Estimated by a model fitted to DFT

We ran estimated r2SCAN+rVV10 on P-43m Cu3TaS4(110) on Pnma NaMgF3(001) and found that its work per unit area to separate the interface into two free surfaces is 0.64 J m⁻². We ran estimated r2SCAN+rVV10 on a cubic ZrRu(111)/α-Ti3SiC2(0001) stack and found that its work per unit area to separate the interface into two free surfaces is 4.78 J m⁻².